Surrogate-model predictions

ML-predicted r2SCAN+rVV10 run on hexagonal PtSn(10-11)/cubic TaN(100) finished: work of separation (WoS) = 2.12 J m⁻²
ML-predicted r2SCAN+rVV10 run on cubic LaPt2(111)/cubic NbIr3(111) finished: work of separation (WoS) = 3.88 J m⁻²
ML-predicted r2SCAN+rVV10 run on Pm-3m MgPd(110) on Pcca BiGaO3(001) (remark: this method failed a lab check: work of separation) finished: work of separation (WoS) = 1.35 J m⁻²
ML-predicted r2SCAN+rVV10 run on Ta(110) on a monoclinic tungsten trioxide-type WO3(−101) substrate (remark: this method failed a lab check: a work of adhesion's change between two substrates) finished: interfacial cleavage energy = 1.9 J m⁻²
ML-predicted r2SCAN+rVV10 run on Pmmn RuB2(001) on Fm-3m NbC(100) finished: work of separation (WoS) = 2.47 J m⁻²
ML-predicted r2SCAN+rVV10 run on hexagonal MoP(10-10)/tetragonal FePd(101) finished: work of separation (WoS) = 3.34 J m⁻²
ML-predicted r2SCAN+rVV10 run on cubic HgF2(110)/rhombohedral SmSI(0001) finished: work of separation (WoS) = 0.28 J m⁻²
ML-predicted r2SCAN+rVV10 run on orthorhombic IrGe(001)/tetragonal SrMoO4(001) (remark: this method failed a lab check: work of separation) finished: work of separation (WoS) = 0.62 J m⁻²